Learned estimates of DFT results for materials that may not exist (not simulated directly):

With ML-r2SCAN, we obtain for Rh₂Si₃Zn [Fmmm] a lowest principal unscreened plasma frequency of 2.99 eV.